Surrogate-model predictions

## low quartz (SiO2), one Li atom in an interstitial position adjacent to Sr occupying one Si site
ML-HSE06 results
binding energy of the complex formed via Sr_Si(-2) + Li_i(+1) → Sr_Si–Li_i(-1): 2.87 eV

## monoclinic HfO2, complex of Lu substituting for Hf and a Mg_Hf substitution
surrogate HSE06 results
energy lowering upon pairing, Lu_Hf(-1) + Mg_Hf(+1) → Lu_Hf–Mg_Hf(0): 0.74 eV